{"formula": "SrCuAlSe3", "sg": "P2_1/m", "case": "(101) face", "xc": "ML-DFT-r2SCAN", "valence band maximum below the vacuum level [eV]": 4.63}
{"formula": "GaAlO2", "sg": "Pna21", "case": "(120) surface", "xc": "ML-DFT-PBEsol", "valence band maximum below the vacuum level [eV]": 4.99}
{"formula": "Sr2FeSbO6", "sg": "P-1", "case": "(101) face", "xc": "ML-DFT-r2SCAN", "valence band maximum below the vacuum level [eV]": 4.30}
{"formula": "NiBi2O4", "sg": "P4_2/mbc", "case": "(201) face", "xc": "ML-DFT-r2SCAN", "valence band maximum below the vacuum level [eV]": 4.77}
{"formula": "RbFeSiO4", "sg": "Pnma", "case": "(101) surface", "xc": "ML-DFT-r2SCAN", "valence band maximum below the vacuum level [eV]": 4.53}
{"formula": "KNa4Mg3Tl3I2Cl18", "sg": "P-31c", "case": "(0001) surface", "xc": "ML-r2SCAN+rVV10", "valence band maximum below the vacuum level [eV]": 6.85}
{"formula": "Y3GaO6", "sg": "Cmc2_1", "case": "(111) face", "xc": "ML-DFT-r2SCAN", "valence band maximum below the vacuum level [eV]": 6.00}
{"formula": "Ag2Nb4O11", "sg": "R-3c", "case": "(10-14) face", "xc": "ML-DFT-r2SCAN", "valence band maximum below the vacuum level [eV]": 6.54}
{"formula": "NaTaPbO5", "sg": "P-1", "case": "(1-11) face", "xc": "ML-DFT-r2SCAN", "valence band maximum below the vacuum level [eV]": 6.51}
{"formula": "Na4V2O7", "sg": "C2/m", "case": "(101) face", "xc": "ML-DFT-r2SCAN", "valence band maximum below the vacuum level [eV]": 6.14}
{"formula": "NP", "sg": "F-43m", "case": "(331) surface", "xc": "ML-DFT-r2SCAN", "valence band maximum below the vacuum level [eV]": 6.21}
{"formula": "FeBiO3", "sg": "Pna21", "case": "(110) surface", "xc": "ML-r2SCAN+U", "valence band maximum below the vacuum level [eV]": 5.40}
{"formula": "Y4Al3Ga2Rh3O18", "sg": "P2/c", "case": "(011) face", "xc": "ML-DFT-r2SCAN", "valence band maximum below the vacuum level [eV]": 4.81}
{"formula": "CsSmS4", "sg": "P4/nbm", "case": "(100) face", "xc": "ML-r2SCAN+rVV10", "remark": "4f levels left out", "valence band maximum below the vacuum level [eV]": 4.39}
{"formula": "AcAgSe2", "sg": "P21/c", "case": "(011) surface", "xc": "ML-r2SCAN+rVV10", "valence band maximum below the vacuum level [eV]": 5.12}
{"formula": "Na3TlCl4", "sg": "Pm-3m", "case": "(111) face", "xc": "ML-DFT-r2SCAN", "valence band maximum below the vacuum level [eV]": 5.49}